Estimates from a network trained on simulations for real and hypothetical materials (not first-principles results):

SrMgSi2P4 (space group I-4)
functional: ML-DFT-r2SCAN
static permittivity: 15.3